Machine-learning estimates, not calculations

Task: estimate the ML-predicted HSE06 result for Sc in place of one Hf atom next to a Mn interstitial in baddeleyite-type HfO2.
Answer: binding energy (positive if they attract) (Sc_Hf(-1) + Mn_i(+2) → Sc_Hf–Mn_i(+1)) 0.87 eV

Task: estimate the ML-estimated HSE06 result for Ta hopping via vacancies in Al2O3 in R-3c (corundum, on Al's site, paired with a vacancy of Al, charge -2).
Answer: kinetic barrier to long-range diffusion 2.62 eV

Task: estimate the estimated HSE06 result for interstitial Cl next to interstitial Co in 3C-SiC (remark: shallow levels aren't counted).
Answer: E(+2/0) − E_VBM 1.56 eV

Task: estimate the ML-r2SCAN result for Cu migration by the vacancy mechanism in Ga2O3 in C2/m (β-phase, on Ga's site, paired with a vacancy of Ga, charge -5).
Answer: migration barrier 1.84 eV